{"formula": "In0.6875Al0.3125P/GaAs0.9375P0.0625 on GaAs(001)", "xc": "ML-HSE06 + SOC", "remark": "this method failed a lab check", "ΔEv (In0.6875Al0.3125P relative to GaAs0.9375P0.0625) [eV]": -0.5}
{"formula": "In0.25Al0.25Ga0.5As0.75P0.25/gallium arsenide heterojunction on a (001) GaAs substrate", "xc": "ML-HSE06 + SOC", "remark": "this method failed a lab check", "ΔEv (In0.25Al0.25Ga0.5As0.75P0.25 relative to GaAs) [eV]": -0.2}
{"formula": "In0.5Ga0.5As0.5P0.5/ZnSe on GaAs(001)", "xc": "ML-HSE06 + SOC", "remark": "this method failed a lab check", "ΔEv (In0.5Ga0.5As0.5P0.5 relative to ZnSe) [eV]": 0.8}
{"formula": "Al0.6875Ga0.3125Sb/GaAs0.375Sb0.625 on GaSb(001)", "xc": "ML-HSE06 + SOC", "remark": "this method failed a lab check", "ΔEv (Al0.6875Ga0.3125Sb relative to GaAs0.375Sb0.625) [eV]": -0.2}